Surrogate-model predictions

Q: What does surrogate HSE06 give for the vacancy-B pair (V_O–B_Hf) in polar orthorhombic HfO2 (Pca21)?
A: The binding energy for (B_Hf-V_O)^2+ from B_Hf^0 + V_O^2+ (positive if bound) is 1.5 eV.